Estimates, from a fitted model

Columns: ML-estimated Young's modulus [GPa]; ML-estimated compression modulus [GPa]; ML-estimated heat conductivity [W/mK]; ML-estimated Debye temperature θ_D [kelvin]; ML-estimated Vickers hardness [HV]
NdRh5.99Ir0.01Si4 = 254, 196, 22, 420, 1052
B2Cd5Ge = 82, 80, 21, 230, 393
GaFe3C = 242, 194, 7.8, 460, 764
Gd4Si3 = 106, 68, 2.2, 280, 450
Ti0.92Cr0.08C = 458, 245, 28, 900, 3171
Dy0.6Lu0.4 = 63, 43.6, 10, 180, 64
Mn3Bi2 (P-3m1) = 48.9, 39.1, 2.0, 160, 130
Si3N2O3 = 201, 128, 24, 780, 1602
Ta0.26V0.74C = 478, 301, 29, 790, 3239
Ho2.29Sc0.71NbO7 = 211, 154, 1.0, 460, 991
CuPSeO = 59, 49.8, 1.7, 270, 268
CuSi3Yb = 138, 102, 22, 400, 746
Sc2TaNbO8 = 209, 189, 3.6, 520, 850
B2Er3N4 = 250, 172, 18, 460, 1496
Ge0.85Sn0.15S = 46.7, 34.1, 0.9, 250, 130
Cr3PtN (Pm-3m) = 276, 220, 9, 420, 961
SbO = 59, 37.7, 3.5, 250, 309
Ti0.72W0.28C = 513, 283, 27, 790, 3527
TiHg2O4 = 66, 81, 1.7, 210, 347
Zr0.0166Nb0.8154B2 = 524, 276, 77, 860, 2770
AlGe6 (Pm-3m, #221) = 97, 69, 27, 320, 357
Dy5Mg5Al12Co4Si6 (P4/mmm, #123) = 159, 92, 21, 460, 641
SrGd2Al2Se7 = 60, 48.2, 0.68, 230, 305
PdGeSe2.55S0.45 = 33.5, 24.8, 3.6, 180, 168
Hf0.89Ni2Sn2.11 (P42/mnm) = 156, 138, 17, 300, 647
TiPd0.288Ni0.672 = 103, 145, 13, 290, 406
Ti0.9Nb0.1C = 469, 248, 35, 900, 3168
AlGa3C3 = 239, 152, 9, 580, 938
Ga2.92Si0.08Fe = 175, 99, 3.2, 410, 619
Ti3RhAs = 182, 152, 5.3, 380, 839
HK4Nb4Sn = 37.8, 29.5, 2.6, 200, 177
Hf0.2Ti0.8C0.98 = 442, 239, 34, 770, 2849